At the ML-r²SCAN level, tetragonal Y$_6$Ta$_{12}$Ge$_{13}$Mo$_6$Pt$_3$ (I-4c2) shows a Drude plasma frequency of 1.97 eV.

At the ML-r²SCAN level, ThCrFe (Imma) shows a Drude plasma frequency of 2.68 eV.

At the ML-r²SCAN level, monoclinic Ta$_4$In$_3$Ga$_7$Re$_2$C$_4$ (C2/c) shows a Drude plasma frequency of 2.98 eV.

At the ML-r²SCAN level, cubic Ti$_2$WAl (Fm-3m) shows a Drude plasma frequency of 3.91 eV.

According to ML-r²SCAN, Sc4SbBi2S (P2/m) has a Drude plasma frequency of 3.21 eV.

At the ML-r2SCAN+rVV10 level, trigonal In$_2$Cu$_2$Sn$_2$Se$_5$ (P3m1) shows a Drude plasma frequency of 1.26 eV.

At the ML-r²SCAN level, orthorhombic Y$_{15}$Sc$_2$Ni$_6$C$_{16}$ (Cmme) shows a Drude plasma frequency of 1.62 eV.

According to ML-r²SCAN, hexagonal Li$_2$Mg$_6$Cu (P-62m) has a Drude plasma frequency of 6.15 eV.